None of the values below was calculated or measured; each is a machine-learned estimate of what the named method would yield. Some random noise has been added.

Going by surrogate HSE06, the binding energy (drop in energy from two distant neutral defects to one neutral pair) for the 1NN complex of the Si-on-O substitution with a single H atom replacing O in anatase TiO2 should be about -0.6 eV.
The pair stabilization energy (energy saved by combining two neutral defects into a neutral complex) for a defect pair in orthorhombic Si2N2O with Mn at an interstitial site next to substitutional H on the O site, according to surrogate HSE06, is 3.74 eV.
The surrogate HSE06 result for the complex binding energy (sum of the two neutral formation energies minus that of the neutral pair) of Te at a site normally held by As and an extra Ag atom between lattice sites on neighbouring sites in zinc-blende AlAs is 0.0 eV.
The binding energy (neutral pair relative to its separate neutral parts, positive if bound) for the vanadium interstitial paired with the Co_i defect at nearest-neighbour distance in In2O3 (Ia-3), according to surrogate HSE06, is 1.51 eV.
